CaSc2Te4 [R-3m, #166], Sc antisite on the Te site / ML-DD-RSH-CAM (remark: further charges may be stable) / donor level (+1/0) above E_v 1.10 eV
Li(100)/AgAlS2(101) stack / ML-r2SCAN+rVV10 (remark: this method failed a lab check) / work per unit area to separate the interface into two free surfaces 1.61 J m-2